Surrogate-model predictions

ML-predicted r2SCAN+rVV10 gives Nb6C5(021) [C2/m] grown on TaAs2(20-1) [C2/m] a work of separation per unit area of 2.56 J/m^2.
ML-predicted r2SCAN+rVV10 gives RuB2(110) [Pmmn] grown on MgB2(0001) [P6/mmm] a work of separation per unit area of 4.48 J/m^2.
ML-predicted r2SCAN+rVV10 gives Pt(100) [Fm-3m] grown on Y2MoO6(100) [C2/c] (remark: this method failed a lab check: work of separation) a work of separation per unit area of 1.66 J/m^2.
ML-predicted r2SCAN+rVV10 predicts that Cmcm VB(010) on P6/mmm VB2(10-12) has a work of separation per unit area of 6.22 J/m^2.
ML-predicted r2SCAN+rVV10 gives P-6m2 ZrTe(10-10) on P4/mmm CoPt(001) a work of separation per unit area of 2.21 J/m^2.
ML-predicted r2SCAN+rVV10 predicts that P4/mcc NbTe4(100) on P63mc CdSe(10-10) (remark: this method failed a lab check: work of separation) has a work of separation per unit area of 0.35 J/m^2.
ML-predicted r2SCAN+rVV10 gives Sc2Si2O7(010) [C2/m] grown on HfS2(0001) [P-3m1] a work of separation per unit area of 0.39 J/m^2.
ML-predicted r2SCAN+rVV10 predicts that P-3m1 PtSe2(0001) on Pm-3m TmIn3(111) has a work of separation per unit area of 1.05 J/m^2.
ML-predicted r2SCAN+rVV10 predicts that Mo3Ge(111) [Pm-3n] grown on MoSi2(110) [I4/mmm] has a work of separation per unit area of 4.09 J/m^2.
ML-predicted r2SCAN+rVV10 predicts that ScAuSn(110) [F-43m] grown on CaBr2(100) [Pnnm] has a work of separation per unit area of 0.63 J/m^2.
ML-predicted r2SCAN+rVV10 gives La(001) on top of Si-terminated X1 oxyorthosilicate-structured La2SiO5(010) (remark: this method failed a lab check: a work of adhesion's change between two substrates) an interface separation energy of 1.16 J/m^2.
ML-predicted r2SCAN+rVV10 gives P-6m2 GaSe(0001) on P63/mmc K3P(10-10) a work of separation per unit area of 0.32 J/m^2.